Surrogate-model predictions

| crystal | method | remark | W_sep [J/m2] |
|---|---|---|---|
| Ba₃Nb₂O₈ (011̄2) (R3̄m)/CuSbS₂ (001) (Pnma) | ML-predicted r2SCAN+rVV10 | - | 0.67 |
| Pd₁₃Te₃ (100) (Fd3̄m)/NbP (001) (I4₁md) | ML-predicted r2SCAN+rVV10 | - | 4.48 |
| TaN-terminated Ta₂N (101̄1) (ε-Fe2N structure) covered by Ti (0001) | ML-predicted r2SCAN+rVV10 | this method has passed no lab check, and failed one on pairs that react | 4.56 |
| LaNi₂ (100) (Fd3̄m)/Fe₃Al (100) (Fm3̄m) | ML-predicted r2SCAN+rVV10 | - | 3.24 |
| InTe (111) (Fm3̄m)/InGaO₃ (0001) (P6₃/mmc) | ML-predicted r2SCAN+rVV10 | this method failed a lab check: work of separation | 1.19 |
| Ru (101̄0) (P6₃/mmc)/TiTc (110) (Pm3̄m) | ML-predicted r2SCAN+rVV10 | - | 5.69 |
| Ti₂AlC (0001) (P6₃/mmc)/Ba₃SnO (110) (Pm3̄m) | ML-predicted r2SCAN+rVV10 | - | 1.46 |
| LuS (100) (Fm3̄m)/Nb₃Si (100) (P4₂/n) | ML-predicted r2SCAN+rVV10 | - | 2.53 |
| ScSi (001) (Cmcm)/Cr₅B₃ (112) (I4/mcm) | ML-predicted r2SCAN+rVV10 | - | 3.34 |
| Bi (0001) (R3̄m)/Sb₂Se₃ (100) (Pnma) | ML-predicted r2SCAN+rVV10 | this method failed a lab check: work of separation | 0.27 |
| AgIn₅Se₈ (001) (P4̄2m)/LiCoO₂ (101̄4) (R3̄m) | ML-predicted r2SCAN+rVV10 | - | 0.54 |
| V₆C₅ (0001) (P3₁12)/Os (0001) (P6₃/mmc) | ML-predicted r2SCAN+rVV10 | - | 5.81 |
| P4/mbm V3B2(201) on Pm-3m RuAl(110) | ML-predicted r2SCAN+rVV10 | - | 5.64 |
| Sr-terminated SrSnO₃ (010) (orthorhombic perovskite structure) covered by Cd (0001) | ML-predicted r2SCAN+rVV10 | this method failed a lab check: a work of adhesion's change between two substrates | 0.68 |
| Mo₃Si (100) (Pm3̄n)/Ca₄Sb₂O (001) (I4/mmm) | ML-predicted r2SCAN+rVV10 | this method failed a lab check: work of separation | 1.99 |
| VB₂ (101̄2) (P6/mmm)/Fe (110) (Im3̄m) | ML-predicted r2SCAN+rVV10 | - | 4.48 |